These calculated values have been blurred a little, so none is exact

Within approximate hybrid DFT (HSE06), O on N's site next to a vacancy of Si in Si2N2O (space group Cmc21) (remark: O_N–v_Si can rearrange into a lower defect; v_Si(-3) may not be converged; v_Si can rearrange into a lower defect) is found to have a binding energy ((O(N)–V(Si))′′ formed from O(N)• + V(Si)′′′, > 0 is attractive) of 4.62 eV.
Ge(Zr)-Y(Zr) in monoclinic zirconia (space group P2₁/c, No. 14) was studied in approximate hybrid DFT (HSE06) (remark: the host may rearrange around Ge_Zr–Y_Zr(+1); the host may rearrange around Y_Zr(+1)), where its binding energy (Fermi level at the host's own trapped hole's level, > 0 is attractive) equals 0.34 eV.
Within approximate hybrid DFT (HSE06), migration of the Ga(In)–V(In) pair in In₂O₃ (indium oxide) (space group Ia3̄, No. 206) (bixbyite, -3 charge state) is found to have a ΔE_m for 3D migration of 2.27 eV.
Be(Al)-S(N) in AlN (aluminum nitride) was studied in approximate hybrid DFT (HSE06), where its binding energy (neutral pair from neutral constituents, > 0 is attractive) equals 5.85 eV.
Within approximate hybrid DFT (HSE06), Al(Si)-La(Hf) in HfSiO₄ (hafnium silicate) (space group I4₁/amd, No. 141) (remark: Al_Si–La_Hf can rearrange into a lower defect) is found to have a binding energy ((Al(Si)–La(Hf))× formed from Al(Si)× + La(Hf)×, > 0 is attractive) of -0.03 eV.
Within approximate hybrid DFT (HSE06), Ge(Si)-Ge(Si) in alpha-quartz silica is found to have a binding energy (neutral pair from neutral constituents, > 0 is attractive) of 0 eV.
V(Hf)-V(O) in ordered Hf₀.₅Zr₀.₅O₂ (space group Pc, No. 7) (compositionally ordered alloy) was studied in approximate hybrid DFT (HSE06) (remark: v_Hf–v_O(-6) may not be converged; v_Hf can rearrange into a lower defect), where its binding energy ((V(Hf)–V(O))′′′′′′ formed from V(Hf)′′′′ + V(O)′′, > 0 is attractive) equals -0.57 eV.
O diffusing interstitially in YF₃ (yttrium fluoride) (space group Pnma, No. 62) (orthorhombic, -2 charge state) was studied in approximate DFT (r2SCAN), where its migration barrier in the (1 0 0) plane equals 1.48 eV.
In(Zn)-S(O) in ZnO (zinc oxide) was studied in approximate hybrid DFT (HSE06), where its binding energy (E_F at the CBM, > 0 is attractive) equals -0.05 eV.
Within approximate hybrid DFT (HSE06), Li(Mg) in MgO (magnesium oxide) is found to have a (0/1+) level relative to the valence band maximum of 0.27 eV.
Ga on Ti's site next to a vacancy of O in rutile TiO2 (space group P42/mnm) was studied in approximate hybrid DFT (HSE06) (remark: sensitive to the host's soft mode), where its binding energy ((Ga(Ti)–V(O))× formed from Ga(Ti)′ + V(O)•, > 0 is attractive) equals 0.52 eV.
Within approximate hybrid DFT (HSE06), Zn(Sn)-Zn(Sn) in rutile tin dioxide (remark: the host may rearrange around Zn_Sn–Zn_Sn(0); the host may rearrange around Zn_Sn–Zn_Sn(-1)) is found to have a (1-/0) level relative to the valence band maximum of 1.02 eV.
F(O)-Nᵢ in monoclinic hafnium oxide was studied in approximate hybrid DFT (HSE06) (remark: F_O–N_i can rearrange into a lower defect; N_i can rearrange into a lower defect), where its binding energy (neutral pair from neutral constituents, > 0 is attractive) equals 3.92 eV.
Within approximate hybrid DFT (HSE06), Ca(Y)-Ge(Y) in bixbyite yttrium oxide is found to have a (0/1+) level relative to the valence band maximum of 0.8 eV.
Within approximate hybrid DFT (HSE06), migration of the S(O)–V(O) pair in GeO₂ (germanium dioxide) (space group P3₁21, No. 152) (α-quartz, +2 charge state) is found to have an E_m along [0 0 1] of 2.84 eV.
Sn on Ge's site next to a vacancy of Si in zinc-blende SiGe (space group F-43m) (an ordered alloy) was studied in approximate hybrid DFT (HSE06) (remark: Sn_Ge(0) can rearrange into a lower defect), where its binding energy ((Sn(Ge)–V(Si))′ formed from Sn(Ge)× + V(Si)′, > 0 is attractive) equals 1 eV.